Estimated by a model fitted to DFT

## o-HfO2 (Pca21), single Nb atom replacing Hf in the first coordination shell of the Cu interstitial
ML-estimated HSE06 results
remark: shallow levels aren't counted
ε(+1/0) − E_V: 4.12 eV

## diamond cubic Si, In on Si's site next to Na on Si's site
ML-predicted HSE06 results
energy lowering upon pairing, In_Si(0) + Na_Si(+1) → In_Si–Na_Si(+1): 1.49 eV

## sapphire (Al2O3), B at a site normally held by Al adjacent to the Al monovacancy
ML-estimated HSE06 results
reaction energy gain for B_Al(0) + v_Al(-2) → B_Al–v_Al(-2): 0.95 eV

## beta-SiC, S on C's site next to interstitial Ni
estimated HSE06 results
remark: shallow levels aren't counted
+2/+1 charge-state transition energy above the VBM: 2.09 eV

## beta-Si3N4, Ga at a site normally held by Si directly beside a single Si vacancy
ML-HSE06 results
fixed-charge binding energy (q = -3): -0.79 eV

## zinc-blende GaAs, B on Ga's site next to Zr on Ga's site
ML-HSE06 results
binding energy (positive if they attract) (B_Ga(0) + Zr_Ga(+1) → B_Ga–Zr_Ga(+1)): 0.03 eV

## ZrSiO4 (I41/amd), In at a Zr site paired with Te on the O site
ML-estimated HSE06 results
binding energy (positive if they attract) (In_Zr(-1) + Te_O(+2) → In_Zr–Te_O(+1)): 1.24 eV

## low quartz (SiO2), extra F atom between lattice sites in the first coordination shell of a vacancy left by a missing Si atom
ML-predicted HSE06 results
binding energy of the pair in charge state 0: 2.23 eV

## beta-Ga2O3, nearest-neighbor pair of interstitial K and a Ga atom at an interstitial site
ML-predicted HSE06 results
E_B (neutral): -0.17 eV

## 2H-MoS2 (P63/mmc), Al_Mo-La_Mo complex
surrogate HSE06 results
remark: shallow levels aren't counted
ε(-2/-3) − E_V: 1.17 eV

## Cu2O (Pn-3m), Sb_Cu-Zn_Cu complex
surrogate HSE06 results
remark: shallow levels aren't counted
+1/0 transition level relative to the CBM (downward): 0.43 eV

## wurtzite AlN (P63mc), C on Al's site next to interstitial vanadium (V, which isn't a vacancy)
surrogate HSE06 results
pairing energy for (C_Al-vanadium_i)^× from C_Al′ + vanadium_i^• (positive if bound): 4.19 eV

## monoclinic ZrO2, Cu occupying one Zr site and Al occupying one Zr site on neighbouring sites
ML-HSE06 results
remark: shallow levels aren't counted
-2/-3 level relative to the VBM: 2.35 eV

## ZnSe (F-43m), migration of interstitial Ga, zinc-blende, charge +1
ML-estimated HSE06 results
migration barrier: 0.97 eV

## hexagonal La2O3, Te on O's site next to interstitial C
surrogate HSE06 results
E_B (neutral): 0.75 eV

## wurtzite GaN (P63mc), germanium on the gallium site next to titanium at a gallium site
ML-predicted HSE06 results
neutral-state association energy: 0.04 eV

## rhombohedral perovskite LaAlO₃, complex of lanthanum-site strontium and vanadium in an interstitial position
surrogate HSE results
remark: shallow levels aren't counted
acceptor level (0/-) below E_c: 0.82 eV

## bixbyite Y2O3, W at a site normally held by Y and a single S atom replacing O on neighbouring sites
ML-predicted HSE06 results
defect-pair binding energy for S_O(0) + W_Y(-1) → S_O–W_Y(-1): 1.22 eV

## h-BN (P63/mmc), nearest-neighbor pair of an extra, interstitial manganese atom and magnesium on the boron site
ML-predicted HSE06 results
pair binding energy at total charge -1: 1.23 eV

## GaP (F-43m), vacancy-mediated O_P (V_P partner) in charge state -2, zinc-blende
ML-predicted r2SCAN results
migration barrier: 2.7 eV

## zinc-blende AlAs, Pd_int(+1)
surrogate r2SCAN results
migration enthalpy: 0.38 eV

## SnO2 (P42/mnm), Ta_i with charge +2, rutile
estimated r2SCAN results
migration enthalpy: 1.41 eV

## C (Fd-3m), 0 state of Nb_i, diamond-cubic
ML-HSE06 results
migration barrier: 2.91 eV